orthorhombic Ba3Pa6Pd2S16 [Pccm]
functional: ML-r2SCAN+rVV10
Fermi-level density of states: 0.324 per eV per atom

tetragonal Mg4Co6CuSn6Au3 [P4/m]
functional: ML-DFT-r2SCAN
Fermi-level density of states: 0.321 per eV per atom

tetragonal Sc5U5Sb4Se10 [I-42m]
functional: ML-DFT-r2SCAN
Fermi-level density of states: 0.317 per eV per atom

tetragonal Y4Ni3Ga16 [P4/mmm]
functional: ML-DFT-r2SCAN
Fermi-level density of states: 0.254 per eV per atom

tetragonal Tm3Ga10Co2Pd5Ru [P4/mmm]
functional: ML-DFT-r2SCAN
Fermi-level density of states: 0.387 per eV per atom

orthorhombic SrZr3Se4 [Cmmm]
functional: ML-r2SCAN+rVV10
Fermi-level density of states: 0.521 per eV per atom

monoclinic Y4Pt9Al24 [C2/m]
functional: ML-DFT-r2SCAN
Fermi-level density of states: 0.186 per eV per atom

tetragonal BaRhGe3 [I4mm]
functional: ML-DFT-r2SCAN
Fermi-level density of states: 0.361 per eV per atom

hexagonal LaPtGa [P-62c]
functional: ML-DFT-r2SCAN
Fermi-level density of states: 0.608 per eV per atom

orthorhombic TaTi3Nb5CN10 [Fdd2]
functional: ML-DFT-r2SCAN
Fermi-level density of states: 0.298 per eV per atom

trigonal La3GaIn2 [P-3m1]
functional: ML-DFT-r2SCAN
Fermi-level density of states: 0.410 per eV per atom

triclinic TiCu3Si3 [P-1]
functional: ML-DFT-r2SCAN
Fermi-level density of states: 0.286 per eV per atom

tetragonal RuAuGa2 [P4/mmm]
functional: ML-DFT-r2SCAN
Fermi-level density of states: 0.299 per eV per atom

trigonal Sr3Zn2Sn3Sb6Pd [P-3m1]
functional: ML-r2SCAN+rVV10
Fermi-level density of states: 0.137 per eV per atom

LuZrGa2Si2Mo3 [R3m]
functional: ML-DFT-r2SCAN
Fermi-level density of states: 0.514 per eV per atom

rhombohedral BaPd4Sn4 [R-3]
functional: ML-DFT-r2SCAN
Fermi-level density of states: 0.311 per eV per atom